A machine-learned model estimated all of the following values to approximate the stated functional; they are not calculations or measurements. Some random noise has been added.

For the (Va_O + Mn_i) complex in rutile titania, surrogate hybrid DFT (HSE06) gives the E_bind for neutral pair from neutral constituents (energy cost of separating the pair) as -0.2 eV.
Applied to Bi on Ga's site next to Bi on O's site in β-Ga2O3 (C2/m), surrogate hybrid DFT (HSE06) gives the binding energy E$_b$ (energy released on pairing) for neutral pair from neutral constituents as 1.9 eV.
The table lists the surrogate hybrid DFT (HSE06) pairing energy (neutral pair from neutral constituents, energy released on pairing) for Pd replacing Hf neighboring a Hf vacancy defect in hafnon (HfSiO4) as 1.45 eV.
Turning to the gallium–scandium complex (Ga_Mg–Sc_i) in MgO (magnesium oxide), the surrogate hybrid DFT (HSE06) binding energy (positive if they attract) (between neutral defects) amounts to 3.5 eV.
This section concerns a defect pair of a B interstitial defect and a Ti interstitial defect (B_{i}–Ti_{i}) in zincblende zinc sulfide (F-43m), whose binding energy (positive if they attract) (between neutral defects) in surrogate hybrid DFT (HSE06) is 2.9 eV.
With exchange and correlation described by surrogate hybrid DFT (HSE06), the binding energy (positive if they attract) (between neutral defects) for the Mo-Sb pair (Mo_Zr–Sb_O) in baddeleyite (ZrO₂) is 1.3 eV.
For the Te–Si complex (Te_O–Si_O) in cubic Sc₂O₃ (Ia3̄), surrogate hybrid DFT (HSE06) gives the binding energy (positive if they attract) (between neutral defects) as 0.6 eV.
The short answer is that the surrogate hybrid DFT (HSE06) complex binding energy (isolated defects minus complex) for neutral defects for an Al–N defect pair (Al(i)–N(i)) in cubic Mg1 O1 (Fm-3m) is 7.17 eV.
For Br on N's site next to Sr on Al's site in wurtzite AlN (P63mc), the pair binding energy (neutral pair from neutral constituents, energy cost of separating the pair) at the surrogate hybrid DFT (HSE06) level of theory is 4.8 eV.
The surrogate hybrid DFT (HSE06) number for the binding energy of the complex for neutral defects (energy released on pairing) of a barium-for-calcium substitution next to an interstitial gold atom in fluorite CaF₂ is about 1.1 eV.
Method: surrogate hybrid DFT (HSE06); property: binding energy (neutral pair relative to its separate neutral parts, positive if bound); structure: the 1NN complex of one copper atom adsorbed on the sheet with one ruthenium atom adsorbed on the sheet in single-layer MoS$_{2}$; value: 1.3 eV.
Here the complex binding energy (isolated defects minus complex) for neutral defects for a complex of Sn-site Ge and a missing O atom in α-tin monoxide (P4/nmm) is given by surrogate hybrid DFT (HSE06) as 0.47 eV.
The pair binding energy for neutral pair from neutral constituents (isolated defects minus complex) for a Cr–N defect pair (Crᵢ–Nᵢ) in beta-N₄Si₃, according to surrogate hybrid DFT (HSE06), is 5.75 eV.
